A fitted model's guesses (not simulated directly):

[ML-r²SCAN+rVV10] fcc palladium(100) on zircon-type hafnium silicate (100): potential step due to the interface dipole = 0.08 eV
[ML-r²SCAN+rVV10] cubic barium sulfide (100) on monoclinic strontium metasilicate (11-1): potential step due to the interface dipole = -0.27 eV
[ML-r²SCAN+rVV10] P42/mmc PtS(110) on P-421m AgYTe2(001): potential step due to the interface dipole = 0.98 eV
[ML-r²SCAN+rVV10] delafossite PtCoO2(01-12) on cubic barium stannate (100), fit 3: potential step due to the interface dipole = 0.66 eV
[ML-r²SCAN+rVV10] hexagonal aluminum nitride (10-10) on X1-La2SiO5(010): potential step due to the interface dipole = 0.95 eV
[ML-r²SCAN+rVV10] tetragonal actinium oxychloride (001) on orthorhombic cobalt sulfarsenide (010): potential step due to the interface dipole = -0.16 eV
[ML-r²SCAN+rVV10] rhombohedral yttrium oxyfluoride (0001) on orthorhombic Sr2Sn(100), fit 2: potential step due to the interface dipole = -0.72 eV
[ML-r²SCAN+rVV10] monoclinic alumina(100) on cubic CsHgF3(100): potential step due to the interface dipole = 1.04 eV
[ML-r²SCAN+rVV10] fcc platinum(111) on defect chalcopyrite zinc aluminum telluride (100): potential step due to the interface dipole = 0.24 eV
[ML-r²SCAN+rVV10] orthorhombic silver metagermanate (001) on BaSnAs2(110) (I-42d): potential step due to the interface dipole = 1.55 eV
[ML-r²SCAN+rVV10] Fm-3m TmN(100) on R3m GeTe(11-20): potential step due to the interface dipole = -1.37 eV
[ML-r²SCAN+rVV10] hexagonal praseodymium bromide (10-10) on rhombohedral MgB9N(10-11), fit 2: potential step due to the interface dipole = 0.16 eV
[ML-r²SCAN+rVV10] orthorhombic Si2CN4(100) on rhombohedral KTbS2(10-14): potential step due to the interface dipole = 1.57 eV
[ML-r²SCAN+rVV10] R-3m B6As(01-12) on Immm CsO(011): potential step due to the interface dipole = 2.95 eV
[ML-r²SCAN+rVV10] Pm-3m KMgF3(100) on F-43m NbFeSb(100): potential step due to the interface dipole = -0.63 eV
[ML-r²SCAN+rVV10] tetragonal pentatungsten trisilicide (101) on cubic potassium chloride (100): potential step due to the interface dipole = 2.05 eV
[ML-r²SCAN+rVV10] trigonal hafnium disulfide (0001) on tetragonal CdZnTe2(100) [zincblende (110)]: potential step due to the interface dipole = 0.10 eV
[ML-r²SCAN+rVV10] tetragonal copper gallium diselenide (110) on monoclinic tantalum oxynitride (100): potential step due to the interface dipole = -0.14 eV
[ML-r²SCAN+rVV10] cubic rubidium fluoride (100) on h-YInO3(10-10): potential step due to the interface dipole = -1.97 eV
[ML-r²SCAN+rVV10] F-43m TiCoSb(110) on Fm-3m TbN(100): potential step due to the interface dipole = 1.30 eV
[ML-r²SCAN+rVV10] defect chalcopyrite zinc indium selenide (100) on cubic gallium arsenide (100): potential step due to the interface dipole = 0.07 eV
[ML-r²SCAN+rVV10] hexagonal sodium peroxide (0001) on monoclinic lanthanum disilicate (001): potential step due to the interface dipole = -1.76 eV
[ML-r²SCAN+rVV10] C-type lutetium oxide (110) on hexagonal zinc oxide (0001)A: potential step due to the interface dipole = -0.87 eV
[ML-r²SCAN+rVV10] hexagonal SrAgP(10-12) on monoclinic xenon tetrafluoride (10-2): potential step due to the interface dipole = -3.24 eV
[ML-r²SCAN+rVV10] Fm-3m Al(110) on Fm-3m PbSe(110): potential step due to the interface dipole = 0.19 eV
[ML-r²SCAN+rVV10] trigonal calcium metaantimonate (11-20) on cubic indium phosphide (110): potential step due to the interface dipole = 0.44 eV
[ML-r²SCAN+rVV10] indium monoselenide (0001) (P6_3/mmc) on orthorhombic scandium(III) selenide (001): potential step due to the interface dipole = -0.28 eV
[ML-r²SCAN+rVV10] trigonal magnesium iodide (01-11) on tetragonal AgYTe2(100): potential step due to the interface dipole = -0.04 eV
[ML-r²SCAN+rVV10] tetragonal silver indium selenide (110) on cubic scandium fluoride (100): potential step due to the interface dipole = -0.99 eV
[ML-r²SCAN+rVV10] NaCl-type sodium hydride (100) on silica(101) (P4_12_12): potential step due to the interface dipole = -3.32 eV
[ML-r²SCAN+rVV10] tetragonal manganese aluminum (001) on hexagonal molybdenum diselenide (0001): potential step due to the interface dipole = -0.54 eV
[ML-r²SCAN+rVV10] monoclinic lead sesquioxide (10-1) on hexagonal YCuO2(11-20), fit 2: potential step due to the interface dipole = 0.80 eV